Machine-learning estimates, not calculations

With ML-r²SCAN+rVV10, we obtain for Sb$_2$S$_3$(100) covered by AlP(100) a W$_{sep}$ of 0.59 J/m². Calculations on Au(001) on NiSi2(111) (fluorite structure) with ML-r²SCAN+rVV10 (remark: this method has passed no lab check, and failed one on pairs that react) yield a W$_{sep}$ of 2.51 J/m². Calculations on Ta$_2$N(10$\bar{1}$0) covered by V$_3$S(101) with ML-r²SCAN+rVV10 yield a W$_{sep}$ of 4.18 J/m². Calculations on MoSe$_2$(0001) covered by YH$_2$(111) with ML-r²SCAN+rVV10 (remark: this method failed a lab check: work of separation) yield a W$_{sep}$ of 0.72 J/m². With ML-r²SCAN+rVV10, we obtain for LaRu$_2$(100) covered by ZrSi$_2$(010) a W$_{sep}$ of 4.86 J/m². With ML-r²SCAN+rVV10, we obtain for IrO$_2$(100) covered by CoSi$_2$(111) a W$_{sep}$ of 3.7 J/m². With ML-r²SCAN+rVV10, we obtain for Ni$_3$P(100) covered by MoB(001) a W$_{sep}$ of 3.73 J/m². Calculations on LiO(10$\bar{1}$0) covered by ZnO(10$\bar{1}$0) with ML-r²SCAN+rVV10 yield a W$_{sep}$ of 0.86 J/m².